## SiGe (Ge content 81.25%)/SiGe (Ge content 21.875%) heterojunction on Si<sub>0.5</sub>Ge<sub>0.5</sub>(001)
ML-HSE06 + SOC results
remark: this method failed a lab check
conduction-band offset (second layer minus the first layer): -0.44 eV